Predictions of a model fitted to DFT (not calculations):

Calculations on MgZnBe2Se4 [Pmn2_1, #31] with ML-r2SCAN+rVV10 (remark: without LO-TO splitting) yield a top optical phonon of 500 cm-1.
With ML-r2SCAN+U, we obtain for HfTa2O7 [Pnna, #52] (remark: without LO-TO splitting) a top optical phonon of 943 cm-1.